However they are worded, all statements below give machine-learned estimates of the named method's results, not calculations or measurements. Some random noise has been added.

For the defect in silicon (Si) made by adding an extra B atom between lattice sites to the vacancy-dopant cluster TeV (remark: all defects neutral), the incremental interstitial binding energy at the surrogate HSE06 level of theory is about 5.6 eV.
[surrogate HSE06] The pairing energy for neutral pair from neutral constituents (positive = bound) for a vacancy of Sb next to F on Sb's site in zinc-blende GaSb (F-43m) is 1.92 eV.
Here the interface segregation energy (lowest-energy interface site minus semiconductor bulk site) for a single Zr interstitial at the interface between TaB2 and Si(111) (remark: an idealized interface) is given by surrogate r2SCAN as about -1.83 eV.
Going by surrogate r2SCAN, the best-site segregation energy (interface minus semiconductor interior) for an extra Nb atom between lattice sites at the Ge(110) face beneath a layer of ZrPt3 (remark: an idealized interface) should be about -2.98 eV.
Next is a single Cu interstitial at the Ge(110) face beneath a layer of EuSi2 (ThSi2 type) (remark: an idealized interface), where surrogate r2SCAN puts the segregation energy (negative when the best interface site is more stable than a site inside the semiconductor) at about -3.0 eV.
In surrogate HSE06, the binding energy (positive if they attract) (between neutral defects) associated with a Pt–Cr defect pair (Pt_{i}–Cr_{Si}) in zinc-blende silicon carbide is about 2.7 eV.
For the E_b (neutral pair from neutral constituents, energy released on pairing) of Ta on Ge's site next to Y on Si's site in zinc-blende SiGe (F-43m, an ordered alloy), surrogate HSE06 yields 2.88 eV.
